Estimated by a model fitted to DFT

## hexagonal BN, S substituting for N next to the Be interstitial
ML-predicted HSE06 results
binding energy (attraction positive) for S_N(-1) + Be_i(0) → S_N–Be_i(-1): 0.91 eV

## InGaZnO4 (P2/m), B on the In site paired with a K atom occupying a Zn site, an ordered alloy
ML-HSE06 results
binding energy with pair and constituents neutral: 1.12 eV

## zinc-blende GaAs, Si substituting for Ga paired with Zr in place of one Ga atom
estimated HSE06 results
complex binding energy with E_F at the valence band's top: -0.26 eV

## zinc-blende InP, Ba_In-Be_In complex
ML-estimated HSE06 results
remark: shallow levels aren't counted
transition level above valence band (-1/-2): 0.77 eV

## Al2O3 (R-3c), Te migration by the vacancy mechanism, corundum, on O's site, paired with a vacancy of O, charge -2
surrogate HSE06 results
migration barrier: 5.25 eV

## 4H-SiC, P on the C sublattice next to the N_Si substitutional defect
ML-estimated HSE06 results
binding energy (positive if they attract) (between neutral defects): 2.72 eV

## HfO2, vacancy-assisted Cu on Hf sites (with V_Hf) with charge -6, polar orthorhombic
surrogate r2SCAN results
rate-limiting migration barrier: 2.24 eV

## zircon, ZrSiO4, Se_O-Sr_Zr complex
ML-predicted HSE06 results
remark: shallow levels aren't counted
0/-1 level relative to the VBM: 2.09 eV

## wurtzite GaN, substitutional Y on the Ga site as a nearest neighbour of the C interstitial
surrogate HSE06 results
charge-neutral pair binding energy: 0.39 eV

## rutile GeO2 (P42/mnm), Sb_Ge-Cu_i complex
ML-HSE06 results
reaction energy gain for Sb_Ge(+1) + Cu_i(+2) → Sb_Ge–Cu_i(+3): -0.85 eV

## α-quartz SiO2 (P3221), C occupying one O site adjacent to one Ba atom in place of a host Si atom
ML-HSE06 results
binding energy of the complex formed via Ba_Si(-2) + C_O(0) → Ba_Si–C_O(-2): 0.62 eV

## YOF, N_int carrying total charge +3, rhombohedral
surrogate r2SCAN results
long-range migration barrier: 1.11 eV

## rutile SnO2, substitutional Ag on the Sn sublattice diffusing with a Sn vacancy with charge -6
ML-r2SCAN results
migration barrier: 2.07 eV

## TiSi2 (Fddd), As hopping via vacancies, C54, on Ti's site, paired with a vacancy of Ti
surrogate r2SCAN results
migration barrier: 3.74 eV

## TaN (P-6m2), Bi(Ta) diffusing via V(Ta), WC-type
ML-predicted r2SCAN results
hopping barrier for long-range diffusion: 4.08 eV

## bulk 2H-WSe2, N on Se's site next to P on Se's site
ML-estimated HSE06 results
remark: shallow levels aren't counted
position of the -1/-2 level above the VBM: 0.61 eV